Estimated by a model fitted to DFT

| formula | symmetry | system | method | remark | result |
|---|---|---|---|---|---|
| 2H-WS2 | P63/mmc | iron substituting for tungsten adjacent to a chlorine interstitial defect | ML-estimated HSE06 | - | association energy (neutral pair from neutral constituents, energy cost of separating the pair) 0.59 eV |
| sphalerite-type CdTe | - | carbon substituting for cadmium adjacent to phosphorus substituting for tellurium | ML-estimated HSE06 | - | association energy (C_Cd^{2+} + P_Te^{-} → (C_Cd-P_Te)^{+}, energy cost of separating the pair) 0.92 eV |
| 4H-SiC | - | magnesium substituting for silicon adjacent to oxygen substituting for silicon | ML-estimated HSE06 | shallow levels aren't counted | (0/-) defect level above the top of the valence band 1.56 eV |
| Al2O3 | R-3c | P migration by the interstitial mechanism, corundum, charge +1 | ML-estimated r²SCAN | - | migration barrier 2.06 eV |
| tetragonal SrTiO3 | - | carbon substituting for strontium adjacent to gallium substituting for titanium | ML-predicted HSE06 | shallow levels aren't counted | (-/3-) defect level above the top of the valence band 3.22 eV |
| rocksalt MgO | - | lithium substituting for magnesium adjacent to selenium substituting for oxygen | ML-HSE06 | shallow levels aren't counted | (0/-) defect level above the top of the valence band 1.87 eV |
| zincblende Si0.5Ge0.5 | - | chromium interstitial defect adjacent to a hydrogen interstitial defect, ordered alloy | ML-HSE06 | shallow levels aren't counted | (+/0) defect level above the top of the valence band 0.51 eV |
| baddeleyite (ZrO2) | - | fluorine substituting for oxygen adjacent to tungsten substituting for zirconium | estimated HSE06 | shallow levels aren't counted | (-/2-) defect level above the top of the valence band 5.14 eV |
| monoclinic HfO2 | P21/c | cobalt interstitial migration, +3 charge state | estimated r²SCAN | - | migration barrier 3.69 eV |
| wurtzite GaN | P63mc | Mo on Ga's site next to Zn on Ga's site | ML-estimated HSE06 | shallow levels aren't counted | (+/0) defect level above the top of the valence band 1.99 eV |
| α-quartz SiO2 | P3221 | copper interstitial defect adjacent to a potassium interstitial defect | ML-estimated HSE06 | - | association energy (Cu_i^{-} + K_i^{-} → (Cu_i-K_i)^{2-}, energy cost of separating the pair) 0.01 eV |
| wurtzite AlN | P63mc | As on N's site next to Cl on N's site | ML-predicted HSE06 | - | association energy (EF at the VBM, energy cost of separating the pair) -1.69 eV |